Sb in Mo at 600 K by ML-r²SCAN => grain-boundary segregation free energy ΔG_seg -1.13 eV
Y3BeCr2CoS10 [C2/m] by ML-r2SCANh => ε_∞ 8.3
TbTaO4 [C2/c], beryllium substituting for tantalum (Be_Ta), in the growth limit that most favours this defect by ML-r2SCAN with HSE06 band edges (remark: further charges may be stable) => defect formation enthalpy with the Fermi energy at midgap 1.18 eV
Ca3MgO [Pm-3m] by ML-r²SCAN => ρ(300 K) 16.7 micro-ohm cm
Ta2W2Pt [P4/nmm] by ML-r²SCAN => formation energy from the elements -0.27 eV per atom
VB2Sb2RuO12 [Cmmm] by ML-r²SCAN => shear modulus of elasticity 135 GPa
SbTeSe glass (atomic ratio Sb:Te:Se = 8:66:26) by ML-r2SCAN+rVV10 (remark: a learned potential made the glass) => energy of formation from the elements 0.07 eV per atom
orthorhombic perovskite NdTiO3, (010) surface, from the bulk band edges by ML-HSE06 (remark: 4f levels left out) => VBM depth below vacuum 2.83 eV